Estimated by a model fitted to DFT

orthorhombic Nb2C(100)/orthorhombic Ag2SeO4(001) interface; ML-r²SCAN+rVV10 (remark: this method failed a lab check: work of separation); interface separation energy: 4.22 J/m²
cubic LaRu2(100)/tetragonal ZrO2(100) interface; ML-r²SCAN+rVV10 (remark: this method failed a lab check: work of separation); interface separation energy: 2.08 J/m²
hexagonal YCo5(11-21)/cubic Mo(100) interface; ML-r²SCAN+rVV10; interface separation energy: 4.58 J/m²
Pnma CaSnO3(001) on Fddd BaAu2P4(001); ML-r²SCAN+rVV10; interface separation energy: 1.09 J/m²
cubic YIr2(100)/cubic Mo(111) interface; ML-r²SCAN+rVV10; interface separation energy: 4.34 J/m²
TaN(11-20) (P-6m2)/hexagonal ZnS(0001)A interface; ML-r²SCAN+rVV10 (remark: this method failed a lab check: work of separation); interface separation energy: 1.65 J/m²
Pt(111) on Ta2B(101); ML-r²SCAN+rVV10 (remark: this method has passed no lab check, and failed one on pairs that react); work of interfacial separation per unit area: 5.4 J/m²
rhombohedral CaGa2As2(10-14)/tetragonal CsN3(112) interface; ML-r²SCAN+rVV10; interface separation energy: 0.53 J/m²
trigonal ZrS2(0001)/cubic GaSb(100) interface; ML-r²SCAN+rVV10; interface separation energy: 0.37 J/m²
tetragonal TaAs(001)/monoclinic NbAs2(20-1) interface; ML-r²SCAN+rVV10; interface separation energy: 3.38 J/m²
cubic Mg2Sn(111)/orthorhombic Si2N2O(100) interface; ML-r²SCAN+rVV10; interface separation energy: 1.94 J/m²
Ru(0001) on MoC(10−10); ML-r²SCAN+rVV10 (remark: this method has passed no lab check, and failed one on pairs that react); work of interfacial separation per unit area: 5.41 J/m²
Rh(001) on TiAl-terminated Ti3AlC(111); ML-r²SCAN+rVV10 (remark: this method has passed no lab check, and failed one on pairs that react); work of interfacial separation per unit area: 6.1 J/m²
hexagonal SrPd5(0001)/tetragonal RuO2(101) interface; ML-r²SCAN+rVV10; interface separation energy: 2.2 J/m²
TiAl(101) on Ta2C(0001); ML-r²SCAN+rVV10 (remark: this method has passed no lab check, and failed one on pairs that react); work of interfacial separation per unit area: 4.5 J/m²
hexagonal ScAl3C3(10-10)/cubic Si(111) interface; ML-r²SCAN+rVV10; interface separation energy: 1.5 J/m²
tetragonal TaO2(100)/cubic NdPt2(110) interface; ML-r²SCAN+rVV10; interface separation energy: 1.87 J/m²
monoclinic TiO(20-1)/cubic AlP(110) interface; ML-r²SCAN+rVV10 (remark: this method failed a lab check: work of separation); interface separation energy: 1.27 J/m²
Fm-3m Pt(111) on Pnma SrNbO3(010); ML-r²SCAN+rVV10; interface separation energy: 3.16 J/m²
orthorhombic LaAsTe(001)/monoclinic BaBiO3(010) interface; ML-r²SCAN+rVV10; interface separation energy: 1.77 J/m²
tetragonal In(101)/rhombohedral RbTmS2(10-14) interface; ML-r²SCAN+rVV10 (remark: this method failed a lab check: work of separation); interface separation energy: 0.65 J/m²
P42/mnm CoGa3(001) on Fm-3m PbS(100); ML-r²SCAN+rVV10 (remark: this method failed a lab check: work of separation); interface separation energy: 1.28 J/m²
cubic Bi2Ru2O7(111)/rhombohedral RbTbSe2(0001) interface; ML-r²SCAN+rVV10 (remark: this method failed a lab check: work of separation); interface separation energy: 0.5 J/m²
cubic Nb(110)/cubic Cu3NbS4(110) interface; ML-r²SCAN+rVV10 (remark: this method failed a lab check: work of separation); interface separation energy: 2.51 J/m²
hexagonal Y5Ge3(10-10)/cubic SrMg(100) interface; ML-r²SCAN+rVV10; interface separation energy: 1.76 J/m²
tetragonal MgGeP2(101)/orthorhombic PbZrO3(001) interface; ML-r²SCAN+rVV10; interface separation energy: 1.22 J/m²
rhombohedral AgInO2(01-12)/cubic ThNiSn(100) interface; ML-r²SCAN+rVV10; interface separation energy: 1.84 J/m²
I4/mmm Cs2HgO2(101) on R-3m GeSb2Te4(0001); ML-r²SCAN+rVV10; interface separation energy: 0.2 J/m²
cubic VTc(110)/hexagonal AuSn(0001) interface; ML-r²SCAN+rVV10; interface separation energy: 3.17 J/m²
P63/mcm Nb5N6(10-12) on Pc Ag2ZnSiO4(010); ML-r²SCAN+rVV10 (remark: this method failed a lab check: work of separation); interface separation energy: 2.11 J/m²
cubic Ti3AlN(110)/hexagonal SrPd5(10-10) interface; ML-r²SCAN+rVV10; interface separation energy: 5.5 J/m²
trigonal Ag2BaS2(10-11)/cubic BaZrO3(100) interface; ML-r²SCAN+rVV10; interface separation energy: 1.26 J/m²